Surrogate-model predictions

ML-DFT-HSE06 predicts that a Sn–Li defect pair (SnHf–LiHf) in monoclinic hafnia (P21/c) has a binding energy (positive if they attract) (Li_Hf(-3) + Sn_Hf(-2) → Li_Hf–Sn_Hf(-5)) of -0.83 eV.